Machine-learned estimates follow: all values approximate what the named method would give, and none is a calculation or measurement. Some random noise has been added.

Method: ML-r2SCAN; property: separation energy per unit area (after relaxation, impurity kept on the side that minimizes the energy); structure: a layer of Ru(0001) on a substrate of Ti-ended PbTiO3(100) (tetragonal perovskite structure) with a sheet density of 5.4e14 B atoms per cm² sandwiched between them (remark: not checked against measurements); value: 1.9 J/m².
For the NiAl(110)/orthorhombic perovskite-type LaScO3(100) stack with 7.7e14 atoms/cm² of N between the layers (remark: not checked against measurements), the ML-r2SCAN relaxed work of separation (cost per unit area of detaching the film, with the impurity on the more favourable face) is about 1.9 J/m2.
The table lists the ML-r2SCAN relaxed separation work for Si-ended 312 MAX-type Ti3SiC2(0001) covered first with P at 0.56 monolayer coverage and then with NiAl(110) (remark: not checked against measurements) as about 0.9 J/m2.
The ML-r2SCAN+rVV10 value of the relaxed interfacial work of separation for W(110) on Ta2B(101) (CuAl2 structure) with 4.6 atoms of H per square nanometre between them (remark: this method has passed no lab check, and failed one on pairs that react) is about 4.6 J/m².
Applied to Zn(0001) in contact with rutile-type TiO2(110) across an interface containing 6.5 atoms/nm² of F (remark: not checked against measurements), ML-r2SCAN gives the film-substrate work of separation (including relaxation, with the impurity remaining on the surface where it is more stable) as about 1.2 J/m2.
